Estimated by a model fitted to DFT

ML-r2SCAN+rVV10 run on rhombohedral Al₂O₃(011̄2)/BeF₂(101̄0) stack finished: work of separation = 2.43 J/m²
ML-r2SCAN+rVV10 run on Fm-3m LaSb(100) on P4/nmm TaMoN(001) finished: work of separation = 1.16 J/m²
ML-r2SCAN+rVV10 run on Ta(110) on top of NiGe(011) (remark: this method has passed no lab check, and failed one on pairs that react) finished: work of separation = 3.68 J/m²
ML-r2SCAN+rVV10 run on TaSe₃(001)/MgCu₂(110) stack finished: work of separation = 1.64 J/m²
ML-r2SCAN+rVV10 run on ZrSi₂(010)/Ta₃AlC₂(0001) stack finished: work of separation = 5.26 J/m²
ML-r2SCAN+rVV10 run on Pm-3m BaSnO3(100) on I-42m Cu2HgSiTe4(001) finished: work of separation = 1.03 J/m²
ML-r2SCAN+rVV10 run on V₂GaC(0001)/AlF₃(011̄2) stack (remark: this method failed a lab check: work of separation) finished: work of separation = 1.03 J/m²
ML-r2SCAN+rVV10 run on Pd(111) on Ta2Si(101) (CuAl2 structure) (remark: this method has passed no lab check, and failed one on pairs that react) finished: work of separation = 4.7 J/m²
ML-r2SCAN+rVV10 run on InGaZnO₄(112̄0)/Sr₃BiN(110) stack finished: work of separation = 1.74 J/m²
ML-r2SCAN+rVV10 run on YMg(100)/tetragonal YSi₂(103) stack finished: work of separation = 2.59 J/m²
ML-r2SCAN+rVV10 run on TaB(111)/SrHg(111) stack finished: work of separation = 1.86 J/m²
ML-r2SCAN+rVV10 run on InPS₄(100)/AlTaO₄(001) stack finished: work of separation = 0.27 J/m²
ML-r2SCAN+rVV10 run on P4/mmm NbIr(101) on Fm-3m Pt(100) finished: work of separation = 5.39 J/m²
ML-r2SCAN+rVV10 run on Pt(001) on top of B-terminated YB₂(0001) (remark: this method has passed no lab check, and failed one on pairs that react) finished: work of separation = 5.29 J/m²
ML-r2SCAN+rVV10 run on ScAl₃(110)/CaPtF₆(011̄2) stack (remark: this method failed a lab check: work of separation) finished: work of separation = 4.47 J/m²
ML-r2SCAN+rVV10 run on V₃Sn(100)/ferroelectric orthorhombic HfO₂(100) stack (remark: this method failed a lab check: work of separation) finished: work of separation = 2.39 J/m²